{"compound": "Ni5Pd6", "space_group": "I4/mmm", "system": "(001) surface plane", "method": "ML-r2SCAN", "work function [eV]": 4.78}
{"compound": "C16H12FeN6S4", "space_group": "P2_1/c", "system": "neutral H-site vacancy (V_H), H-rich", "method": "ML-r2SCAN", "E_f [eV]": 1.63}
{"compound": "cubic RuAl(110)/cubic HoTl(110) junction", "method": "ML-r2SCAN+rVV10", "remark": "this method failed a lab check", "work per unit area to separate the interface into two free surfaces [J/m²]": 3.24}
{"compound": "Sr3Ca3Cd4Ni4Sb8", "space_group": "P-3m1", "method": "ML-r2SCAN", "E_form [eV atom⁻¹]": -0.72}
{"compound": "GaLaCaO4", "space_group": "P2_12_12_1", "method": "ML-r2SCAN", "isotopically pure average lattice thermal conductivity at 300 K (r2SCAN, BTE) [W m-1 K-1]": 2.82}
{"compound": "amorphous Zn68In18W14 oxide", "method": "ML-r2SCAN+rVV10", "remark": "a learned potential made the glass", "Young modulus [GPa]": 86}
{"compound": "β-Ga2O3/β-AlIn0.25Ga0.75O3 on β-Al0.5Ga1.5O3(010)", "method": "an ML model of a dielectric-dependent hybrid + SOC", "remark": "this method failed a lab check", "CBO (β-AlIn0.25Ga0.75O3 relative to β-Ga2O3) [eV]": 0.61}
{"compound": "a-HfO2-La2O3-ZrO2-SiO2 (molar ratio 58.5:17:16.4:8.2)", "method": "ML-r2SCAN+rVV10", "remark": "a learned potential made the glass", "Young modulus [GPa]": 115}
{"compound": "1L PtS2/Sn(101) interface", "method": "ML-r2SCAN+rVV10", "unrelaxed work of separation W_sep [J/m²]": 0.48}
{"compound": "Ga2Cd2S5", "space_group": "C2", "system": "(10-1) surface plane, from the bulk band edges", "method": "ML-HSE06", "ionization potential (IP) [eV]": 7.07}
{"compound": "Nb7TaLi8O24", "space_group": "R3", "system": "Ru on the Ta site (Ru_Ta)", "method": "ML-HSE06", "remark": "further charges may be stable", "E(+1/0) - E_VBM [eV]": 1.52}
{"compound": "Pt2Np2YCaO12", "space_group": "P-31c", "method": "ML-r2SCAN and HSE06", "ε_s": 15.0}
{"compound": "delafossite PtCoO2(0001) on B1 MgO(100)", "method": "ML-r2SCAN+rVV10 with HSE06 band edges", "remark": "this method failed a lab check", "Φ_Bn [eV]": 3.04}
{"compound": "a-TiO2-CaO-GeO2-Ga2O3 (molar ratio 63.3:19.4:15.3:2)", "method": "ML-r2SCAN with HSE06's shift", "remark": "a learned potential made the glass; this method failed a lab check", "estimated Tauc band gap [eV]": 4.27}
{"compound": "Sr3SbN", "space_group": "P6_3/mmc", "system": "Pr on the Sr site (Pr_Sr)", "method": "ML-HSE06", "remark": "further charges may be stable; 4f levels left out", "E(+1/0) - E_VBM [eV]": 1.47}
{"compound": "Ti2Mn4S3I", "space_group": "P-42m", "method": "ML-r2SCAN", "average linear thermal expansion coefficient at 300 K [×10⁻⁶ K⁻¹]": 17.0}